compound, symmetry, theory, remark, maximum zone-center phonon frequency (no LO-TO splitting) [cm⁻¹]
GaO4ScZn, R3m, ML-DFT-r2SCAN, without LO-TO splitting, 678
Rb2Ge3PdO6, R3, ML-r2SCAN+U, without LO-TO splitting, 829
CdCoH3Li3O7P2, P21/m, ML-r2SCAN+rVV10, without LO-TO splitting, 2952
HfAu6Al, C2/m, ML-DFT-r2SCAN, without LO-TO splitting, 221
Au2Gd3S12Sc3, I222, ML-DFT-r2SCAN, without LO-TO splitting, 377
As4MgNiO8, C2/c, ML-r2SCAN+U, without LO-TO splitting, 836
GaHf5In3, P63/mcm, ML-DFT-r2SCAN, without LO-TO splitting, 226
Bi4PoTe4Se, P4/mbm, ML-DFT-r2SCAN, without LO-TO splitting, 150
Sm6Mg3Fe5O18, Pca21, ML-r2SCAN+U, without LO-TO splitting, 673
ScZrIn3, P21/c, ML-DFT-r2SCAN, without LO-TO splitting, 218
MgO3Sb, P31m, ML-DFT-r2SCAN, without LO-TO splitting, 705
La2Pr5S15Sc3, P4/mbm, ML-DFT-r2SCAN, without LO-TO splitting, 386
C5H5NO4S, P212121, ML-DFT-HSE06, without LO-TO splitting, 3376
As2GaNa3, Ibam, ML-r2SCAN+rVV10, without LO-TO splitting, 253
bismuth metaphosphate (BiP3O9), P21/c, ML-DFT-r2SCAN, without LO-TO splitting, 1327
V6H6CaI2N2O, Pc, ML-r2SCAN+rVV10, without LO-TO splitting, 1870